Values estimated by a neural network for real and hypothetical materials (not first-principles results)

ML-r2SCAN+rVV10 run on Cs2PbSe3 (space group C2/m), (11-1) surface finished: ionization potential = 4.48 eV
ML-r2SCAN meta-GGA run on RhGa4N5 (space group P-4m2) finished: αV/3 at 300 K = 4.2 ppm/K
ML-r2SCAN+rVV10 run on YSbSi (space group P-1) finished: predicted band gap = 0.00 eV
ML-r2SCAN+rVV10 run on Zn2SbSe(102) slab (space group P4/mmm) finished: electron work function = 4.77 eV